CsDyCdTe$_{3}$ (Cmcm)
functional: ML-r²SCAN+rVV10
remark: without LO-TO splitting
maximum zone-center phonon frequency (no LO-TO splitting): 167 1/cm

ordered K$_{0.5}$Na$_{0.5}$TaO$_{3}$ (R3m), temperature: 300
functional: ML-r²SCAN+D4
direction-averaged phonon thermal conductivity of the isotopically pure crystal at 300 K from the Boltzmann transport equation with r2SCAN: 4.5 W/mK

Nb$_{5}$Se$_{4}$(110) with a Cu(110) overlayer
functional: ML-r²SCAN+rVV10
remark: this method failed a lab check
interface separation energy: 1.70 J/m^2

I4/mmm NbGa3(001) on Fd-3m Ge(110)
functional: ML-r²SCAN+rVV10
remark: this method failed a lab check
interface separation energy: 2.04 J/m^2